{"compound": "MnNi2ZnN", "space_group": "No. 123", "system": "(101) facet", "method": "ML-r²SCAN", "work function Φ [eV]": 4.4}
{"compound": "Ba2CaY2HgO6", "space_group": "No. 123", "system": "(103) facet, from the bulk band edges", "method": "ML-HSE06", "IP [eV]": 3.5}